Learned estimates of DFT results for materials that may not exist (not first-principles results):

Task: estimate the ML-r²SCAN result for LaCa3Zn2 (#99).
Answer: absorption of a small sphere in water (700 to 1350 nm) 5.59 μm²/μm³

Q: What does ML-r²SCAN give for HoDyO3 (#62)?
A: The zero point energy is 54.7 meV/atom.

Q: What does ML-r²SCAN give for ZnBeSe2 (#31)?
A: The largest longitudinal e is 0.12 C/m².

Q: What does ML-r2SCAN+rVV10 give for the Pt(111)/B-terminated Ta2B(001) interface?
A: The spacing is 1.58 Å.

Q: What does ML-r2SCAN+rVV10 give for Ga11Al12Ge2As23 (#156)?
A: The Poisson ratio is 0.249.

Task: estimate the ML-r²SCAN result for BaPd4Ge4 (#87).
Answer: longitudinal sound speed 4.11 km/s

Task: estimate the ML-r2SCAN+rVV10 shifted to the HSE06 gap result for MoO2F2 (Pmc21).
Answer: efficiency of an ideal solar cell 0.5 μm thick by direct absorption 0.0 %

Task: estimate the ML-r2SCAN + SOC result for NaAsBrF3 (#2).
Answer: conduction spin splitting 0.0 meV

Q: What does ML-r2SCAN with HSE06 band edges give for cobalt replacing nickel in Ta2Ni3S8 (#55) (in the growth that favours it most) (remark: further charges may be stable)?
A: The formation energy with Fermi level at valence band top (charge -1) is 1.69 eV.

Task: estimate the ML-r²SCAN result for CaMo2S5 (#14).
Answer: density 3.87 g/cm³

Q: What does ML-r²SCAN give for In2Ga2Si8Pd3Rh3 (#44)?
A: The transverse sound speed is 2.63 km/s.

Q: What does ML-r²SCAN give for Zr3Sc2GaPd6 (#12)?
A: The bulk over shear modulus is 4.40.

Q: What does ML-r²SCAN give for Ag2InGaS4 (#82)?
A: The electron polaron binding is 14 meV.

Q: What does ML-r2SCAN+U+rVV10 shifted to the HSE06 gap give for K2CuMnBr6 (I4/mmm)?
A: The birefringence at 589 nm is 0.72.

Q: What does ML-r2SCAN+rVV10 shifted to the HSE06 gap give for Sr3Ga4Te5Se17 (Pna21)?
A: The refractive index at 589 nm (along c) is 3.78.

Q: What does ML-r2SCAN+rVV10 give for Ca2Au2Bi (#127)?
A: The plasmonic quality −ε1/ε2 at 633 nm is 0.33.